Estimated by a model fitted to DFT

{"formula": "monoclinic NbSb2(20-1)/face-centered cubic Au(111)", "xc": "ML-r2SCAN+rVV10", "work of separation W_sep [J/m2]": 1.6}
{"formula": "tetragonal FePt(101)/tetragonal La2Pd2O5(110)", "xc": "ML-r2SCAN+rVV10", "remark": "this method failed a lab check: work of separation", "work of separation W_sep [J/m2]": 1.8}